Estimates, from a fitted model

Each compound, then its ML-estimated atomic volume [Å³/atom]
Cs3Lu3Mg3Cd4Te13, 35.0
YbRhO, 13.95
Na2PHO4, 11.52
SrPb2C2O6F2, 13.50
Sr3Tb2O5Cl2, 18.43
RbEu2Cl5, 28.8
Ga2C2N3F5 (Imma, No. 74), 12.83
YbAgSb2 (P4/nmm, No. 129), 24.0
K4PbW3O12, 16.91
CuBi(MoSe3)2, 22.7
NdIrVO, 15.84
LiMnH3C3O6, 10.95
Tl9SmTe5.25S0.75, 31.9
CaV0.25Nb0.75Se3, 23.1
CaGd2O4, 14.41
EuIn3Cu, 24.0
Na5Ti2Si2AsO13, 12.44
Cs2MnFeC6N6O2 (P21/c, No. 14), 18.70
BaEu2Ge2S6O, 24.4
TiBAu2, 13.85
YH6N2Cl3, 13.73
S2Ir3C (P4332), 14.42
Zn3H16C3Cr4N2O14, 9.39
Li3V5H8S4O24 (Pmmn, No. 59), 10.36
Sr3PCl3, 30.4
Dy3Sc4Te4As4P3, 23.0
Zn4P3C3S3O13, 15.23
LaBi2Te3, 33.8
Sr5CrSb2O11, 13.83
Cs4Al9S9, 27.2
Cd4N2F3, 14.52
Ba3As3Pb2ClO9, 19.22